{"compound": "V2Ga5 on O-terminated diamond(001)", "method": "ML-r2SCAN with HSE06 band edges", "remark": "this method failed a lab check", "electron barrier [eV]": 3.30}